| Formula | Symmetry | System | Method | Remark | Result |
|---|---|---|---|---|---|
| amorphous K₃₂As₆₃Te₅ (at.%) | - | - | ML-r²SCAN+rVV10 | a learned potential made the glass | material density 4.10 g/cm3 |
| Fm-3m Ag(110) on R-3m KNdTe2(0001) | - | - | ML-r²SCAN+rVV10 with HSE06 band edges | this method failed a lab check; 4f levels left out | barrier height Φ_Bn 1.50 eV |
| BaCuP₂O₇ | No. 62 | at T = 300 K | ML-r²SCAN | - | lattice contribution to thermal conductivity in the isotopically pure limit 2.25 W m⁻¹ K⁻¹ |
| amorphous Al53Bi36B11 oxide | - | - | ML-r²SCAN with HSE06's shift | a learned potential made the glass; this method failed a lab check | predicted Tauc gap 3.86 eV |
| CaSrZrO4 | P21/m | (10-1) surface | ML-r²SCAN | - | IP 4.79 eV |
| Sr₃Pt₃Si | No. 59 | platinum vacancy diffusion, path: the easiest | ML-r²SCAN on a learned potential's paths | - | migration energy 1.50 eV |
| BaCo on an a-HfO₂ substrate, interfacial oxygen 7 nm⁻² | - | - | ML-r²SCAN | a learned potential made the glass; this method failed a lab check | metal gate effective work function 3.43 eV |
| InTe(100)/Si(100) | - | - | ML-r²SCAN+rVV10 | this method failed a lab check | W_sep 1.32 J/m^2 |
| Cu2ZnF8 | P21/c | - | ML-r²SCAN | - | valence-band hole effective mass 6.1 m₀ |
| KTe₂O₅(AsO₄) | No. 19 | - | ML-r²SCAN | - | electron effective mass 0.63 m₀ |
| AlO(OH) | Cm | - | ML-r²SCAN | - | predicted E_gap 5.74 eV |
| Co₆Sn₂Si (112̄0) surface | No. 189 | - | ML-r²SCAN | - | surface energy σ 1.31 J/m^2 |
| trigonal boria-structured B₂O₃(011̄1)/Rh(111) interface | - | - | ML-r²SCAN+rVV10 with HSE06 band edges | - | barrier height Φ_Bn 3.61 eV |
| LaMo₂O₆ | No. 4 | at T = 300 K | ML-r²SCAN+U | - | lattice contribution to thermal conductivity in the isotopically pure limit 3.5 W m⁻¹ K⁻¹ |
| crystalline HfNb on amorphous Al2O3 | - | - | ML-r²SCAN | a learned potential made the glass; this method failed a lab check | metal gate effective work function 3.68 eV |
| amorphous (Al₂O₃)₀.₅₇(Y₂O₃)₀.₄₃ | - | - | ML-r²SCAN | a learned potential made the glass | formation energy -3.40 eV per atom |
| C₆H₆BFS₂ | No. 14 | - | ML-r²SCAN+rVV10 | - | electron effective mass 3.5 m₀ |
| AgNH₃I bilayer | - | - | ML-r²SCAN+rVV10 | this method failed a lab check | work of separation W_sep 0.303 J/m^2 |
| MgWO4 | Cmmm | - | ML-r²SCAN | - | high-frequency dielectric constant ε_∞ (r2SCAN) 4.59 |
| SrHfMnFe8Ge2O20 | Pnma | - | ML-HSE06 | - | static dielectric constant 18.6 |
| Al0.6875Ga0.3125Sb/In0.125Ga0.875Sb on GaSb(001) | - | - | ML-HSE06+SOC | this method failed a lab check | VBO (Al₀.₆₈₇₅Ga₀.₃₁₂₅Sb − In₀.₁₂₅Ga₀.₈₇₅Sb) -0.35 eV |
| Ge₂(CN₂)N₂ | No. 41 | germanium monovacancy (VGe) | ML-HSE06 | further charges may be stable | donor level (+1/0) above E_v 1.73 eV |
| Cu₂ZnSeS₄ | No. 82 | temperature: 300 | ML-r²SCAN | - | directionally averaged lattice thermal conductivity κ_l at 300 K for a monoisotopic composition (Peierls–Boltzmann equation, r2SCAN) 5.3 W m⁻¹ K⁻¹ |
| In25AgBi22PbSe3 | P1 | - | ML-r²SCAN+rVV10 | - | bulk elastic modulus 35.8 GPa |